Estimates from a network trained on simulations (not simulated directly)

- ZnI$_{2}$ (space group P$\bar{3}$m1): ML-r2SCAN+U+rVV10 shifted to the HSE06 gap energy at which direct absorption first reaches 1 per micrometre 3.54 eV
- NpBa$_{2}$Rb$_{2}$O$_{6}$ (space group C2/m): ML-r2SCAN shifted to the HSE06 gap energy at which direct absorption first reaches 1 per micrometre 5.08 eV
- CsRbSnF6 (space group P312): ML-r2SCAN shifted to the HSE06 gap energy at which direct absorption first reaches 1 per micrometre 8.16 eV
- PdNiO$_{3}$ (space group Pnma): ML-r2SCAN shifted to the HSE06 gap energy at which direct absorption first reaches 1 per micrometre 2.07 eV
- α-HfNCl: ML-r2SCAN+rVV10 shifted to the HSE06 gap energy at which direct absorption first reaches 1 per micrometre 3.79 eV
- PtNa$_{8}$O$_{6}$ (space group R$\bar{3}$): ML-r2SCAN shifted to the HSE06 gap energy at which direct absorption first reaches 1 per micrometre 3.39 eV
- Os$_{3}$Na$_{3}$KCs$_{2}$I$_{18}$ (space group P1): ML-r2SCAN+rVV10 shifted to the HSE06 gap energy at which direct absorption first reaches 1 per micrometre 1.13 eV
- VYO$_{3}$ (space group P6$_{3}$cm): ML-r2SCAN+U shifted to the HSE06 gap energy at which direct absorption first reaches 1 per micrometre 2.41 eV
- Ba5Sb2O2 (space group P4/mmm): ML-r2SCAN+rVV10 shifted to the HSE06 gap energy at which direct absorption first reaches 1 per micrometre 1.02 eV
- SnBiSbO$_{6}$ (space group P$\bar{3}$1c): ML-r2SCAN shifted to the HSE06 gap energy at which direct absorption first reaches 1 per micrometre 3.93 eV
- RhCs$_{2}$F$_{5}$ (space group P4/mmm): ML-r2SCAN shifted to the HSE06 gap energy at which direct absorption first reaches 1 per micrometre 4.81 eV
- monoclinic gold aluminum nitride AuAl2N28 (space group #8): ML-r2SCAN shifted to the HSE06 gap energy at which direct absorption first reaches 1 per micrometre 1.92 eV
- PaCs$_{2}$F$_{6}$ (space group Cmcm): ML-r2SCAN+U shifted to the HSE06 gap energy at which direct absorption first reaches 1 per micrometre 4.53 eV
- K3Ca2CdF9 (space group P-3m1): ML-r2SCAN shifted to the HSE06 gap energy at which direct absorption first reaches 1 per micrometre 8.03 eV
- Al8H12N2O6 (space group P21): ML-r2SCAN+rVV10 shifted to the HSE06 gap energy at which direct absorption first reaches 1 per micrometre 5.58 eV
- TiSc$_{2}$Li$_{3}$S$_{6}$ (space group C2/m): ML-r2SCAN shifted to the HSE06 gap energy at which direct absorption first reaches 1 per micrometre 1.88 eV